compound, symmetry, system, method, remark, result
"a-In–Ge–P–Te (13 at.% In, 35 at.% Ge, 15 at.% P and 37 at.% Te)", -, -, ML-DFT (r2SCAN), a learned potential made the glass, static relative permittivity εr 29.3
Mn-Ru compound MnRu, Imma, (1110) face, ML-RPBE, -, Ead of H using RPBE -0.56 eV
GaZn2PN4, Pmn21, "Ga–Zn antisite pair, charge: 0", ML-DFT (r2SCAN), -, formation energy of a close antisite pair 0.27 eV
hexagonal Li3P(0001)/monoclinic HfO2(11-1) junction, -, -, ML-r2SCAN+rVV10 with HSE06 band edges, -, VBO (Li3P − HfO2) 3.80 eV
rubidium thorium oxide Rb4ThO4, C2/m, -, ML-DFT (r2SCAN), -, "κL (avg., isotopically pure, 300 K, r2SCAN-BTE) 1.89 W/mK"
ZrTi2Nb3V3Sn2Sb, P4/nmm, (102) surface, ML-DFT (r2SCAN), -, specific surface energy 1.82 J/m2
Pt3Sn(111) on MgWO4(010) (wolframite structure), -, -, ML-r2SCAN+rVV10 with HSE06 band edges, -, Schottky barrier Φn 1.31 eV
Pt(001) on NiGe(210), -, -, ML-r2SCAN+rVV10, this method failed a lab check, interfacial work of separation 3.59 J/m2
CdK5P2I, P63/mmc, temperature: 300, ML-r2SCAN+rVV10, -, "κL (avg., isotopically pure, 300 K, r2SCAN-BTE) 0.72 W/mK"
AlGa3Sb4Se12S4, P-1, -, ML-r2SCAN+rVV10, -, bulk elastic modulus 22.3 GPa
Pt(111) on ZnWO4(010), -, -, ML-r2SCAN+rVV10 with HSE06 band edges, -, Schottky barrier Φn 1.29 eV
In0.25Al0.1875Ga0.5625As/InxAl1−xP (x = 0.5) interface on a (001) GaAs substrate, -, -, ML-HSE06 with spin–orbit coupling, this method failed a lab check, VBO (In0.25Al0.1875Ga0.5625As − In0.5Al0.5P) 0.77 eV
CaCN2, R-3m, Si on N's site, ML-r2SCAN with HSE06 band edges, further charges may be stable, ε(1-/0) − Ev 2.77 eV
GaSCl, P213, temperature: 300, ML-DFT (r2SCAN), -, "κL (avg., isotopically pure, 300 K, r2SCAN-BTE) 0.50 W/mK"
monolayer WSSe (S side down) on Ag(110), -, -, ML-r2SCAN+rVV10 with HSE06 band edges, this method failed a lab check, Schottky barrier Φn 0.29 eV
In-Ca-Bi compound InCa3Bi, P21/m, (101) face, ML-RPBE, -, workfunction 2.85 eV
DyMg3BeCu3S7, R3m, (11-20) surface, ML-r2SCAN+rVV10, 4f levels left out, ionization potential 4.84 eV
BaCrNiAs2, I-4m2, -, ML-DFT (r2SCAN), -, estimated Eg 0.00 eV
BeAl4As4Te, Imm2, interstitial Cl, "an ML model of the study of a defect (r2SCAN, against HSE06's band edges)", further charges may be stable, E_f(defect) at EF = (EV + EC)/2 for the most favorable chemical potentials 3.26 eV
amorphous Si63B37 at 2.495 g/cm³, -, -, ML-DFT (r2SCAN), a learned potential made the glass, static relative permittivity εr 21.3
copper yttrium oxide CuYO2, R-3m, "Cu vacancy (V(Cu)), at the allowed chemical potentials that minimize its formation energy", ML-r2SCAN with HSE06 band edges, further charges may be stable, defect formation energy E^f for a mid-gap Fermi level 0.45 eV
C8H18Cl6N10Sb6, P-1, -, ML-r2SCAN+rVV10, -, electron band mass 2.01 m₀
CdSe/CdTe interface on a (001) CdSe0.0625Te0.9375 substrate, -, -, ML-HSE06 with spin–orbit coupling, this method failed a lab check, VBO (CdSe − CdTe) -0.45 eV
magnesium beryllium oxide MgBeO2, I41/amd, -, ML-hybrid DFT (HSE06), -, E_form -2.65 eV per atom
CuVAs2O8, P21/m, -, ML-r2SCAN and HSE06, -, electronic dielectric constant 3.82
lanthanum indium bismuth arsenide LaInBiAs, P21/m, -, ML-r2SCAN+rVV10, -, E_form -0.89 eV per atom
Cc Cu2SiSe3(010) on Fm-3m CaS(100), -, -, ML-r2SCAN+rVV10, this method failed a lab check, interfacial work of separation 0.48 J/m2
BaB4O7 (010) surface, Pmn21, -, ML-r2SCAN+rVV10, -, ionization potential 6.17 eV
rhombohedral InF3(01-12) with a hexagonal perovskite Ba5Ta4O15(0001) overlayer, -, -, ML-r2SCAN+rVV10, this method failed a lab check, interfacial work of separation 0.35 J/m2
cesium potassium magnesium hydride CsK2Mg3H9, R-3m, -, ML-DFT (r2SCAN), -, hole eff. mass 1.08 m₀
Rb2Cu3MgF12, R-3m, -, ML-DFT (r2SCAN), without LO-TO splitting, top zone-centre optical mode 577 cm-1
Pd22Zn2La3Ca2Sr5, Amm2, -, ML-DFT (r2SCAN), -, unscreened plasma frequency 2.68 eV